Surrogate-model predictions

ML-predicted HSE06 gives the (O_N + Mn_Al) complex in 2H-AlN a binding energy (positive if they attract) (Mn_Al(+1) + O_N(+1) → Mn_Al–O_N(+2)) of -0.46 eV.